Estimates for ideal, clean interfaces

ML-r2SCAN+rVV10 run on I4/mmm TiGa3(001) on R-3m CaCN2(01-12) (remark: this method failed a lab check: work of separation) finished: work of separation = 1.02 J/m²
ML-r2SCAN+rVV10 run on tetragonal TaP(103)/cubic CoSi2(111) interface finished: work of separation = 2.2 J/m²
ML-r2SCAN+rVV10 run on cubic TiN(100)/tetragonal Ni2B(101) interface finished: work of separation = 2.36 J/m²
ML-r2SCAN+rVV10 run on fcc Pd(111)/cubic ZrN(100) interface finished: work of separation = 3.5 J/m²
ML-r2SCAN+rVV10 run on orthorhombic Ba3P4(010)/cubic BaS(100) interface finished: work of separation = 0.47 J/m²
ML-r2SCAN+rVV10 run on monoclinic CoGe(110)/monoclinic TaSe3(10-1) interface finished: work of separation = 0.73 J/m²
ML-r2SCAN+rVV10 run on hexagonal WSe2(0001)/orthorhombic Bi2TeO5(100) interface finished: work of separation = 0.31 J/m²
ML-r2SCAN+rVV10 run on R-3m KPrO2(10-14) on F-43m ZnS(100) finished: work of separation = 1.05 J/m²
ML-r2SCAN+rVV10 run on CsCl-type NdHg(110)/hexagonal AlN(11-20) interface (remark: this method failed a lab check: work of separation) finished: work of separation = 1.59 J/m²
ML-r2SCAN+rVV10 run on cubic LiZn(111)/tetragonal KInTe2(100) interface (remark: this method failed a lab check: work of separation) finished: work of separation = 0.74 J/m²
ML-r2SCAN+rVV10 run on monoclinic Bi2In4S9(001)/rhombohedral BaTiO3(11-20) interface finished: work of separation = 1.11 J/m²
ML-r2SCAN+rVV10 run on hexagonal PtSb(10-10)/trigonal SnSe2(0001) interface (remark: this method failed a lab check: work of separation) finished: work of separation = 0.3 J/m²